Values estimated by a neural network for known or invented materials:

At the ML-r2SCAN with spin–orbit coupling level, Na2Zn2TeO6 (C2/m) shows a VB spin splitting of 0.0 meV.
At the ML-r2SCAN with spin–orbit coupling level, the rubidium gallium titanium selenide Rb3Ga3TiSe8 (R-3m) shows a VB spin splitting of 0.0 meV.